{"compound": "InAs0.625P0.375/In0.8125Ga0.1875As0.75P0.25 on In0.625Al0.375As(001)", "method": "ML-HSE06 with spin–orbit coupling", "remark": "this method failed a lab check", "electron barrier from the first layer into the second [eV]": -0.03}